Machine-learning estimates.

[ML-r²SCAN+U] triclinic Mg3Mn2O6Ti (P-1): hole mass = 5.8 m₀
[ML-r²SCAN+rVV10] C16H18N4O4 (P-1): hole mass = 8.3 m₀
[ML-DFT-r2SCAN] orthorhombic CsPbSb (Fddd): hole mass = 0.65 m₀
[ML-DFT-r2SCAN] triclinic BiO17P7SbSr7Ta7 (P-1): hole mass = 0.71 m₀